Estimates from a network trained on simulations

* rhombohedral KHg2Zn2As2P (R-3m, no. 166): ML-r2SCAN predicted Eg 0.00 eV
* monoclinic V3Cu4Mo3W10 (C2/m, no. 12): ML-r2SCAN predicted Eg 0.00 eV
* In0.0625Al0.9375As/In0.125Al0.875As0.125P0.875 on GaAs(001): ML-HSE06 + spin-orbit coupling (remark: this method failed a lab check) band offset VBM(In0.0625Al0.9375As) − VBM(In0.125Al0.875As0.125P0.875) 0.33 eV
* Hg0.3125Zn0.4375Cd0.25Se0.625Te0.375/In0.625Al0.0625Ga0.3125As on GaSb(001): ML-HSE06 + spin-orbit coupling (remark: this method failed a lab check) band offset VBM(Hg0.3125Zn0.4375Cd0.25Se0.625Te0.375) − VBM(In0.625Al0.0625Ga0.3125As) -0.28 eV